RbIn3S2O8(OH)6 (R-3m, rhombohedral) by ML-HSE06 => estimated minimum vertical gap between the valence and conduction bands 5.1 eV